* strontium calcium aluminum phosphide Sr11CaAlP9 (space group Pmmn): ML-r2SCAN meta-GGA E_coh 3.78 eV per atom
* Pnma Ir2Si(100)/P-1 HZO(001) [baddeleyite (001)] interface, fit 2: ML-r²SCAN+rVV10 interface dipole potential step ΔV 0.08 eV
* zirconium calcium nitride Zr2CaN (space group P6_3/mmc): ML-r2SCAN meta-GGA elastic modulus (E) 101 GPa
* potassium rubidium magnesium fluoride KRbMgF4 (space group I4/m): ML-r²SCAN shifted to the HSE06 gap optical birefringence (λ → ∞) 0.0021
* Ga16Nb6Sc8P3O3 (space group P3): ML-r2SCAN meta-GGA mean sound velocity v_m 3.92 km/s
* MgAsS3 (space group C2/m): ML-r²SCAN+rVV10 mean atomic volume 22.0 A^3/atom
* silicon(110) contacted by YIr2, with segregated O: ML-r²SCAN with HSE06 band edges (remark: this method failed a lab check) p-type barrier height 0.54 eV
* InSnSbS (space group P2/m): ML-r²SCAN+rVV10 longitudinal wave velocity 3.25 km/s